| compound | functional | interface energy E_int [J/m²] |
|---|---|---|
| NiP–ZnO(000-1) interface | ML-r2SCAN | 1.16 |
| Pd3B on CdS(10-10) | ML-r2SCAN | 0.82 |
| YRh2–Si(111) interface, with F segregation | ML-r2SCAN | -1.87 |
| NbB2 on Ga2AsP(110) | ML-r2SCAN | 1.22 |